Machine-learning estimates, not calculations

ML-r2SCAN run on ZrO2 (P21/c), Cr migration by the interstitial mechanism, monoclinic, charge +1 finished: activation energy for migration = 2.63 eV
surrogate HSE06 run on quartz-type GeO2, mobile interstitial P carrying total charge +3 finished: diffusion barrier = 1.54 eV
ML-predicted r2SCAN run on HfO2 (P21/c), interstitial ruthenium diffusion, monoclinic, charge +1 finished: migration barrier = 3.1 eV
surrogate HSE06 run on YOF (R-3m), Be_Y bound to a nearest-neighbour Y vacancy [-4], rhombohedral finished: hopping barrier for long-range diffusion = 2.32 eV
ML-estimated r2SCAN run on MgO, C(i) in the +2 charge state, rock-salt finished: migration barrier = 2.17 eV
ML-r2SCAN run on MoS2 (P63/mmc), migration of interstitial bromine, bulk 2H, charge +3 finished: hopping barrier for long-range diffusion = 1.02 eV
ML-estimated HSE06 run on In2O3, I_O + V_O complex in the +1 charge state, bixbyite finished: energy barrier for diffusion (excluding formation) = 3.09 eV
surrogate r2SCAN run on WS2 (P63/mmc), Pd migration by the interstitial mechanism, bulk 2H, charge 0 finished: diffusion barrier = 0.85 eV
surrogate r2SCAN run on 3C-SiC, S on C moving with a neighbouring V_C in charge state -2 finished: energy barrier for diffusion (excluding formation) = 4.28 eV
ML-estimated HSE06 run on TiO2 (I41/amd), Si migration by the interstitial mechanism, anatase, charge +2 finished: migration enthalpy = 1.3 eV
surrogate HSE06 run on GaP, Mo_i carrying total charge 0, zinc-blende finished: energy barrier for diffusion (excluding formation) = 1.44 eV
surrogate r2SCAN run on Al2O3, P_i carrying total charge +3, θ-phase finished: migration barrier = 1.88 eV
estimated r2SCAN run on CaF2, N_F-V_F pair [-1], fluorite-type finished: migration barrier = 1.55 eV
estimated HSE06 run on Ge (Fd-3m), Cl(i), q = -1, diamond-cubic finished: energy barrier for diffusion (excluding formation) = 1.24 eV
estimated r2SCAN run on rock-salt TiN, In on the N site paired with a N vacancy finished: migration barrier = 4.61 eV
ML-estimated r2SCAN run on bulk 2H-WSe2, interstitial Ga atoms in charge state +1 finished: long-range migration barrier = 1.43 eV
ML-predicted r2SCAN run on ZrSiO4 (I41/amd), Ti migration by the interstitial mechanism, zircon-type, charge 0 finished: diffusion barrier = 0.69 eV
ML-r2SCAN run on Si, Sb interstitial [-1], diamond-cubic finished: migration barrier = 0.83 eV
ML-predicted HSE06 run on LaAlO3 (R-3c), interstitial sulfur diffusion, rhombohedral, charge +2 finished: migration energy = 1.81 eV
ML-r2SCAN run on CoSi2 (Fm-3m), Re_Si-V_Si pair, fluorite-type finished: activation energy for migration = 2.22 eV
ML-HSE06 run on ZnS (F-43m), yttrium hopping via vacancies, zinc-blende, on Zn's site, paired with a vacancy of Zn, charge -1 finished: kinetic barrier to long-range diffusion = 1.59 eV
estimated HSE06 run on AlN (P63mc), interstitial Lu atoms with charge +3, wurtzite finished: rate-limiting migration barrier = 1.56 eV
estimated HSE06 run on zinc-blende BAs, +2 state of Ru on interstitial sites finished: activation energy for migration = 2.54 eV
ML-r2SCAN run on SnO2 (P42/mnm), Mo migration by the interstitial mechanism, rutile, charge +1 finished: migration energy = 0.93 eV
ML-r2SCAN run on ZnO, N_O–V_O pair with charge -1, wurtzite finished: hopping barrier for long-range diffusion = 2.69 eV
ML-predicted r2SCAN run on La2O3, Zr(i), q = +2, hexagonal finished: migration barrier = 1.53 eV
ML-estimated r2SCAN run on SiO2 (P3221), interstitial Fe atom [+3], α-quartz finished: rate-limiting migration barrier = 0.24 eV
surrogate r2SCAN run on Ga2O3, substitutional Na on the Ga sublattice diffusing with a Ga vacancy in the -5 charge state, β-phase finished: migration barrier = 1.96 eV
surrogate HSE06 run on zinc-blende ZnTe, S interstitial [+2] finished: diffusion barrier = 0.86 eV
ML-estimated HSE06 run on BN (F-43m), 0 state of Cu on interstitial sites, zinc-blende finished: migration barrier = 0.85 eV
surrogate r2SCAN run on orthorhombic NiSi, Ti_Si + V_Si complex finished: energy barrier for diffusion (excluding formation) = 1.61 eV
ML-predicted r2SCAN run on zinc-blende CdTe, Cr interstitial, q = +1 finished: long-range migration barrier = 0.38 eV